Machine-learning estimates, not calculations

Pm-3m PrMg(111)/P6_3/mmc Ti3Al(0001) by surrogate r²SCAN+rVV10 → ideal work of separation 2.64 J/m²
Ca-ended orthorhombic perovskite-type CaZrO3(010) with an Ag(111) overlayer by surrogate r²SCAN+rVV10 (remark: this method failed a lab check: a work of adhesion's change between two substrates) → ideal work of separation 0.82 J/m²
Fm-3m Ir(110) on Immm Nb3B4(001) by surrogate r²SCAN+rVV10 → ideal work of separation 5.49 J/m²
Fm-3m Pd(100)/Im-3m K(111) by surrogate r²SCAN+rVV10 → ideal work of separation 1.53 J/m²
P6_3/mmc Os(0001)/Pnma MoGe2(001) by surrogate r²SCAN+rVV10 → ideal work of separation 4.19 J/m²
Fddd TiSi2(001) on I-42m Ag2BaGeS4(110) by surrogate r²SCAN+rVV10 (remark: this method failed a lab check: work of separation) → ideal work of separation 1.35 J/m²
F-43m BeS(110)/F-43m ZnS(110) by surrogate r²SCAN+rVV10 → ideal work of separation 0.2 J/m²
Fm-3m TbN(100)/P2/c ScTaO4(010) by surrogate r²SCAN+rVV10 → ideal work of separation 1.7 J/m²
P63mc CdS(10-10) on F-43m AlAs(111)A by surrogate r²SCAN+rVV10 → ideal work of separation 1.16 J/m²
P63/mmc Pt2B(0001) on Pbcn BiVO4(001) by surrogate r²SCAN+rVV10 (remark: this method failed a lab check: work of separation) → ideal work of separation 1.26 J/m²
Pm-3m Cu3Au(100) on P6/mmm ScB2(0001) by surrogate r²SCAN+rVV10 → ideal work of separation 4.54 J/m²
P6_3/mmc C(0001)/R-3c Zr3O(0001) by surrogate r²SCAN+rVV10 → ideal work of separation 1.51 J/m²